Surrogate-model predictions

| formula | method | work of separation [J/m^2] |
|---|---|---|
| titanium monoboride (001) on diiridium phosphide (100) | surrogate r²SCAN+rVV10 | 6 |
| strontium sulfide (100) on titanium disulfide (0001) | surrogate r²SCAN+rVV10 | 0.4 |